Neural-network predictions for known or invented materials.

With ML-r2SCAN, we obtain for MnAgTeO6 (P-31c, #163) a binding energy per atom relative to free atoms (SOC included) of 3.9 eV/atom.
Calculations on PbRh2Sm2 (P4/mbm, #127) with ML-r2SCAN yield a R(450 nm) of 55 %.
With ML-r²SCAN+rVV10, we obtain for cubic SrHg(100)/orthorhombic SrNbO3(010) a work function of SrHg minus that of SrNbO3 of 1.5 eV.
With ML-r2SCAN, we obtain for C16H11N3 (P-1, #2) a K of 10 GPa.